- NaGaF₄ (P2₁2₁2₁): ML-r2SCAN+rVV10 C44 29 GPa
- LaNd₃In₃GaFe₄Si₈ (P4/nmm): ML-DFT-r2SCAN C44 54 GPa
- C₁₈H₁₂F₄I₂N₂ (P1̄): ML-r2SCAN+rVV10 C44 6 GPa
- Sc₃Al₃In₇AgS₂₀ (R3m): ML-DFT-r2SCAN C44 23 GPa
- BaZn₅PdF (Pmmm): ML-DFT-r2SCAN C44 22 GPa
- RuIrPdNi (P4mm): ML-DFT-r2SCAN C44 151 GPa
- Ca2NiIn (Pbcn): ML-r2SCAN+rVV10 C44 25 GPa
- Hf₂V₃Mn (R3̄m): ML-DFT-r2SCAN C44 42 GPa
- PdCu5 (F-43m): ML-DFT-r2SCAN C44 73 GPa
- Hf₅Te₇ (C2/m): ML-r2SCAN+rVV10 C44 45 GPa
- Pd₅SiPt (P4/mmm): ML-DFT-r2SCAN C44 64 GPa
- TmScCu₂As₂O₂ (C2): ML-DFT-r2SCAN C44 28 GPa
- Sr₃Ti₄Al₂ (P6̄m2): ML-DFT-r2SCAN C44 24 GPa
- Li₃US₄ (I4/mmm): ML-r2SCAN+U C44 26 GPa
- TiCu₄Tl (F4̄3m): ML-DFT-r2SCAN C44 63 GPa
- Sr7Y6TeF30 (P-1): ML-DFT-r2SCAN C44 42 GPa